Output of a DFT surrogate.

Calculations on strontium in copper at 400 K with ML-DFT-r2SCAN yield a free energy of grain boundary segregation of -2.0 eV.
With ML-DFT-r2SCAN, we obtain for the (061) surface of Fe5Mn7 (space group Cmmm) a specific surface energy of 2.1 J/m^2.